Approximate values from a learned model for possibly hypothetical materials (not simulated directly)

## Tl2UF8 in I4/mmm
ML-r²SCAN results
VB1–VB2 splitting: 0.39 eV

## Sr2Zn3CdPt3O12 in Pc, at a temperature of 300 K
ML-r²SCAN results
κ_lat: 2.6 W/mK

## AgZnAlS3 in Cm, at a temperature of 300 K
ML-r²SCAN results
median mean free path Λ of thermal energy carriers: 54 nm

## Zr3Cr2Ga6 in Pmmn
ML-r²SCAN results
worst-axis ρ0λ: 48 ×10⁻¹⁶ Ω m²